| compound | symmetry | functional | free-carrier plasma energy without interband screening [eV] |
|---|---|---|---|
| hexagonal LaCu2Si | P6_3/mmc | ML-DFT (r2SCAN) | 4.38 |
| TaZn5In2Ga | Pmn21 | ML-DFT (r2SCAN) | 4.33 |
| tetragonal Sc8PdRu6Pt | P4/mmm | ML-DFT (r2SCAN) | 5.55 |
| tetragonal TaRuAu2 | P4/mmm | ML-DFT (r2SCAN) | 5.02 |
| monoclinic CaCuAu2 | C2/c | ML-DFT (r2SCAN) | 4.82 |
| monoclinic Mg2S | C2/m | ML-DFT (r2SCAN) | 3.39 |
| tetragonal La2InGa2 | P4/mbm | ML-DFT (r2SCAN) | 2.93 |
| ZrNiRuGa | F-43m | ML-DFT (r2SCAN) | 3.91 |
| tetragonal ScTaSn | P4/nmm | ML-DFT (r2SCAN) | 3.32 |
| orthorhombic IrPt2S2O4 | Amm2 | ML-r2SCAN+rVV10 | 2.45 |
| tetragonal MgZr12Ni10Bi2Ru10 | P4mm | ML-DFT (r2SCAN) | 2.69 |
| hexagonal Sc3Mo2Zn3 | P6_3/mcm | ML-DFT (r2SCAN) | 2.48 |
| tetragonal Ba2Sc6Al8Ga7Pt27 | P4/mmm | ML-DFT (r2SCAN) | 3.45 |
| Ca3Sr4Au4 | I-43m | ML-DFT (r2SCAN) | 2.41 |
| monoclinic As4NiGe | C2/c | ML-DFT (r2SCAN) | 3.26 |
| cubic ScBaSrZn | F-43m | ML-DFT (r2SCAN) | 2.77 |